Within ML-DFT (r2SCAN), Mg2Zn3SeO4 (I-4m2) is found to have a Tr(κ_L)/3 of the isotopically pure material at 300 K (BTE, r2SCAN functional) of 20 W/mK. tin selenide (Cmc2_1) was studied in ML-r2SCAN+D4, where its Tr(κ_L)/3 of the isotopically pure material at 300 K (BTE, r2SCAN functional) equals 1.8 W/mK. Sc3CrFeAgSe8 (F-43m) was studied in ML-r2SCAN+rVV10, where its Tr(κ_L)/3 of the isotopically pure material at 300 K (BTE, r2SCAN functional) equals 2.5 W/mK. Within ML-r2SCAN+U, TiCr2GeP2O10 (P-1) (at 300 K) is found to have a phonon thermal conductivity of the isotopically pure crystal of 5 W/mK. Within ML-DFT (r2SCAN), CaZn2O3 (Imm2) is found to have a Tr(κ_L)/3 of the isotopically pure material at 300 K (BTE, r2SCAN functional) of 13 W/mK. Within ML-r2SCAN+U, SbMgIrO6 (P4_2nm) (at 300 K) is found to have a phonon thermal conductivity of the isotopically pure crystal of 27 W/mK. BaMg2V2O8 (P4/mbm) (at 300 K) was studied in ML-DFT (r2SCAN), where its phonon thermal conductivity of the isotopically pure crystal equals 2.9 W/mK. Pr2CoSiO6 (Pbcn) (at 300 K) was studied in ML-DFT (r2SCAN), where its phonon thermal conductivity of the isotopically pure crystal equals 3 W/mK. Within ML-r2SCAN+D4, Cs2RbCuWSeS4 (P2_1/m) (temperature: 300) is found to have a Tr(κ_L)/3 of the isotopically pure material at 300 K (BTE, r2SCAN functional) of 0.3 W/mK. Mg2GaSe3NO8 (Cmc2_1) (at 300 K) was studied in ML-DFT (r2SCAN), where its phonon thermal conductivity of the isotopically pure crystal equals 4 W/mK. Na3CuAg2As2 (P3) was studied in ML-r2SCAN+rVV10, where its Tr(κ_L)/3 of the isotopically pure material at 300 K (BTE, r2SCAN functional) equals 1.2 W/mK. Sm6Lu3Mn5Br2O19 (P21/c) (at 300 K) was studied in ML-r2SCAN+U, where its phonon thermal conductivity of the isotopically pure crystal equals 2.3 W/mK. Within ML-DFT (r2SCAN), hafnium titanate (P-1) is found to have a Tr(κ_L)/3 of the isotopically pure material at 300 K (BTE, r2SCAN functional) of 5 W/mK. Na10Nb2Ag5Ru3F40 (R3) (at 300 K) was studied in ML-DFT (r2SCAN), where its phonon thermal conductivity of the isotopically pure crystal equals 0.6 W/mK. Within ML-DFT (r2SCAN), DyP5 (P21/m) (at 300 K) is found to have a phonon thermal conductivity of the isotopically pure crystal of 8 W/mK. Within ML-DFT (r2SCAN), Li7In5Ga2S14 (Pm) (temperature: 300) is found to have a Tr(κ_L)/3 of the isotopically pure material at 300 K (BTE, r2SCAN functional) of 5 W/mK. YSnTaO6 (P312) (temperature: 300) was studied in ML-DFT (r2SCAN), where its Tr(κ_L)/3 of the isotopically pure material at 300 K (BTE, r2SCAN functional) equals 9 W/mK. Ba2Fe(BO3)2 (P-1) (at 300 K) was studied in ML-r2SCAN+U, where its phonon thermal conductivity of the isotopically pure crystal equals 2.2 W/mK. Within ML-r2SCAN+rVV10, Ba3Bi2 (P-3m1) (at 300 K) is found to have a phonon thermal conductivity of the isotopically pure crystal of 1.0 W/mK. Within ML-r2SCAN+rVV10, ZnInGe3Os3 (P1) (temperature: 300) is found to have a Tr(κ_L)/3 of the isotopically pure material at 300 K (BTE, r2SCAN functional) of 4 W/mK. Within ML-r2SCAN+rVV10, Tl2InGaTe4 (C2/c) (at 300 K) is found to have a phonon thermal conductivity of the isotopically pure crystal of 0.30 W/mK. pyrochlore lanthanum zirconate was studied in ML-DFT (r2SCAN), where its Tr(κ_L)/3 of the isotopically pure material at 300 K (BTE, r2SCAN functional) equals 2.3 W/mK. VO(HCO2)2 (P42_12) (at 300 K) was studied in ML-r2SCAN+U, where its phonon thermal conductivity of the isotopically pure crystal equals 2.7 W/mK. Na3Be2ZnP3 (Cmcm) was studied in ML-DFT (r2SCAN), where its Tr(κ_L)/3 of the isotopically pure material at 300 K (BTE, r2SCAN functional) equals 3 W/mK. Ba2TeSe (Pmmn) was studied in ML-DFT (r2SCAN), where its Tr(κ_L)/3 of the isotopically pure material at 300 K (BTE, r2SCAN functional) equals 5 W/mK. CaTeO3 (P63cm) (temperature: 300) was studied in ML-DFT (r2SCAN), where its Tr(κ_L)/3 of the isotopically pure material at 300 K (BTE, r2SCAN functional) equals 2.8 W/mK. Ba3Sr3Te2Se2S2 (P2/c) (at 300 K) was studied in ML-r2SCAN+rVV10, where its phonon thermal conductivity of the isotopically pure crystal equals 3 W/mK. Within ML-DFT (r2SCAN), Cu2CdSnSe3S (Cm) (at 300 K) is found to have a phonon thermal conductivity of the isotopically pure crystal of 5 W/mK. Ba5Ca3Te8 (R-3m) (at 300 K) was studied in ML-r2SCAN+rVV10, where its phonon thermal conductivity of the isotopically pure crystal equals 4 W/mK. NaLaLuSbO6 (P2_1) (temperature: 300) was studied in ML-DFT (r2SCAN), where its Tr(κ_L)/3 of the isotopically pure material at 300 K (BTE, r2SCAN functional) equals 2.8 W/mK. Within ML-r2SCAN+rVV10, ZnAu2Se2 (I4_1/amd) (at 300 K) is found to have a phonon thermal conductivity of the isotopically pure crystal of 2.0 W/mK. KNa2GaO3 (Pnma) (at 300 K) was studied in ML-DFT (r2SCAN), where its phonon thermal conductivity of the isotopically pure crystal equals 1.6 W/mK.